Estimates, from a fitted model

For each compound: ML-estimated formation enthalpy [eV/atom]; ML-estimated thermal conductivity [W/mK]; ML-estimated atomic volume Ω [Å³]
Cs2AgPrF6: -3.13, 0.60, 20.1
Cs6Dy21S34I: -2.25, 1.19, 27.5
Hf<sub>0.75</sub>Zr<sub>0.25</sub>C [Fm-3m, No. 225]: -1.09, 32.8, 12.84
WI<sub>4</sub> [Pa-3, No. 205]: -0.18, 1.19, 36.2
Rb3PS3 [R3c]: -1.18, 0.70, 31.2
Ni<sub>3</sub>Pb: -0.01, 23.0, 13.51
SnTe<sub>2</sub> (tin ditelluride): -0.21, 1.66, 31.5
NaYSe<sub>2</sub>: -1.95, 3.12, 25.4
CdGa<sub>6</sub>S<sub>10</sub>: -0.94, 2.05, 21.9
Pr2Pt2O7: -2.17, 4.98, 12.84
S<sub>5</sub>P<sub>3</sub>: -0.28, 2.95, 23.5
Ba<sub>2</sub>PdMoO<sub>6</sub>: -2.38, 2.63, 13.84
Cs<sub>6</sub>Sn<sub>3</sub>Hg<sub>2</sub>Br<sub>20</sub>: -1.34, 0.373, 36.1
Mn<sub>2</sub>Te [Pn-3m, No. 224]: -0.21, 3.92, 18.85
PrDy6FeO12: -3.58, 2.29, 13.88
KNbN<sub>2</sub>: -0.91, 7.1, 17.96